Estimates for ideal, clean interfaces

Calculations on Ga(010) on Li2SiO3(100) (lithium metasilicate structure) with ML-estimated r2SCAN+rVV10 (remark: this method failed a lab check: a work of adhesion's change between two substrates) yield a work of separation of 0.28 J/m².
Calculations on Cmc21 Si2N2O(110) on Cmc21 Zn2PN3(100) with ML-estimated r2SCAN+rVV10 yield a work of separation of 2.7 J/m².
Calculations on the Ba (110)/HfO2 (001) (tetragonal zirconia structure) interface with ML-estimated r2SCAN+rVV10 (remark: this method failed a lab check: a work of adhesion's change between two substrates) yield a work of separation of 1.27 J/m².
With ML-estimated r2SCAN+rVV10, we obtain for cubic YAg (111) grown on rhombohedral PdCoO2 (0001) a work of separation of 4.79 J/m².
With ML-estimated r2SCAN+rVV10, we obtain for P63/mmc Ti2AlN(10-10) on I41/amd YPO4(100) (remark: this method failed a lab check: work of separation) a work of separation of 0.63 J/m².
Calculations on tetragonal TiH2 (112) grown on monoclinic Ga2Se3 (010) with ML-estimated r2SCAN+rVV10 (remark: this method failed a lab check: work of separation) yield a work of separation of 1.28 J/m².
Calculations on hexagonal Lu (10-10) grown on orthorhombic Cr3C2 (001) with ML-estimated r2SCAN+rVV10 yield a work of separation of 4.13 J/m².
With ML-estimated r2SCAN+rVV10, we obtain for cubic NaF (100) grown on tetragonal CuGaS2 (110) a work of separation of 0.3 J/m².
With ML-estimated r2SCAN+rVV10, we obtain for cubic LiTl (100) grown on cubic CsPbF3 (100) (remark: this method failed a lab check: work of separation) a work of separation of 0.97 J/m².
Calculations on tetragonal NbGa3 (001) grown on orthorhombic SrHfO3 (010) with ML-estimated r2SCAN+rVV10 (remark: this method failed a lab check: work of separation) yield a work of separation of 1.2 J/m².
With ML-estimated r2SCAN+rVV10, we obtain for cubic Rb2TeCl6 (111) grown on trigonal Mg3Nb6O11 (0001) a work of separation of 1.1 J/m².
Calculations on tetragonal W2B (001) grown on cubic TbMg (100) with ML-estimated r2SCAN+rVV10 yield a work of separation of 4.13 J/m².
Calculations on hexagonal MoC (10-10) grown on cubic PbSe (100) with ML-estimated r2SCAN+rVV10 (remark: this method failed a lab check: work of separation) yield a work of separation of 1.05 J/m².
Calculations on orthorhombic SrNbO3 (010) grown on orthorhombic ZrGe (110) with ML-estimated r2SCAN+rVV10 yield a work of separation of 1.82 J/m².
Calculations on Fm-3m Co2FeAl(110) on I4/mmm Y2BiO2(001) with ML-estimated r2SCAN+rVV10 yield a work of separation of 2.91 J/m².
With ML-estimated r2SCAN+rVV10, we obtain for cubic ZrIr3 (100) grown on orthorhombic Bi2SiO5 (100) (remark: this method failed a lab check: work of separation) a work of separation of 3.13 J/m².
With ML-estimated r2SCAN+rVV10, we obtain for cubic HfRu (110) grown on trigonal Se (10-10) (remark: this method failed a lab check: work of separation) a work of separation of 2.98 J/m².
With ML-estimated r2SCAN+rVV10, we obtain for tetragonal NbPd3 (001) grown on orthorhombic InGaN2 (010) [wurtzite (10-10)] (remark: this method failed a lab check: work of separation) a work of separation of 3.27 J/m².
With ML-estimated r2SCAN+rVV10, we obtain for F-43m BeS(100) on Fm-3m PbF2(111) a work of separation of 1.16 J/m².
With ML-estimated r2SCAN+rVV10, we obtain for Imm2 Cu2SnTe3(010) on P6/mmm YSi2(10-10) a work of separation of 0.8 J/m².
Calculations on orthorhombic Nb2B3 (010) grown on tetragonal NiF2 (110) with ML-estimated r2SCAN+rVV10 (remark: this method failed a lab check: work of separation) yield a work of separation of 1.33 J/m².
With ML-estimated r2SCAN+rVV10, we obtain for the Ba (110)/CaMoO4 (001) (scheelite structure) interface (remark: this method failed a lab check: a work of adhesion's change between two substrates) a work of separation of 0.99 J/m².
Calculations on TaN (10-10) (P-62m) grown on cubic YNi2 (110) with ML-estimated r2SCAN+rVV10 yield a work of separation of 4.24 J/m².
Calculations on cubic LaNi2 (111) grown on hexagonal Ti2GaN (0001) with ML-estimated r2SCAN+rVV10 yield a work of separation of 2.96 J/m².